Machine-learned estimates follow: all values approximate what the named method would give, and none is a calculation or measurement. Some random noise has been added.

Note that the ML-DFT-HSE06 pairing energy (neutral pair from neutral constituents, > 0 is attractive) for Hf on Si's site next to Mg on Si's site in diamond cubic Si (Fd-3m) is about 1.94 eV.
What does ML-r2SCAN+rVV10 give for the relaxed interfacial work of separation of Au (111) on baddeleyite-type ZrO2 (001) with S at 1/3 monolayer coverage where the two meet (remark: this method failed a lab check: a work of adhesion's change between two substrates)? 0.5 J m-2.
Going by ML-DFT-HSE06, the Eb for neutral defects (isolated defects minus complex) for a defect pair of substitutional Si on the Se site and an interstitial vanadium atom in 2H-tungsten diselenide should be 2.63 eV.
ML-DFT-r2SCAN relaxed film-substrate work of separation for an overlayer of Ru (0001) on CaF2 (111) with N at an areal density of 11.2 nm^-2 at the buried interface (remark: not checked against measurements): about 0.1 J m-2.
At the ML-r2SCAN+rVV10 level, the relaxed separation work (lower of the values for leaving the impurity on the film or on the substrate) for the Co (0001)/MgGa2O4 (001) interface with H at a dose of 5.8e14 cm^-2 (remark: this method failed a lab check: a work of adhesion's change between two substrates) is 0.8 J m-2.
ML-DFT-HSE06 trap binding energy (last interstitial only, all species neutral, positive if trapped) for the defect in Ge made by adding interstitial vanadium to a vacancy whose nearest neighbours include four Sn: 2.1 eV.
Evaluating the interface segregation energy for one In atom in place of a host Si atom placed at the YGa2 (relaxed from COD 1523117)-on-Si (111) interface (remark: an idealized interface) with ML-DFT-r2SCAN gives -1.0 eV.
In the ML-DFT-HSE06 description of a dopant-vacancy complex of composition As2TeV in α-Ge (remark: all defects neutral), the total binding energy is 5.41 eV.
In ML-DFT-r2SCAN, the film-substrate work of separation (including relaxation, with the impurity remaining on the surface where it is more stable) associated with Ta (110) deposited over 5.7e14 atoms/cm² of O on ZrO2-terminated BaZrO3 (001) (remark: not checked against measurements) is 0.7 J m-2.
Entry for an interface between Ti (hcp) and Ge (110) containing Zn substituting for Ge (remark: an idealized interface): ML-DFT-r2SCAN dopant segregation energy = about -1.2 eV.
Estimated relaxed interfacial work of separation for the Sb (0001)/LaOBr (001) interface with a sheet density of 2.2e14 F atoms per cm² (remark: not checked against measurements) (ML-DFT-r2SCAN): 0.1 J m-2.
We consider an extra C atom between lattice sites attached to a complex of one vacancy and two Sn on adjoining lattice sites in diamond cubic Si (Fd-3m), for which the ML-DFT-HSE06 interstitial trapping energy (energy before capture minus energy after, neutral charge states throughout) is 5.0 eV.
